Crystal & Theory & Remark & Material density [g cm⁻³] \\
\hline
amorphous 75ZnO–25ZrO₂ (mol%) & ML-r2SCAN+rVV10 & a learned potential made the glass & 5.52 \\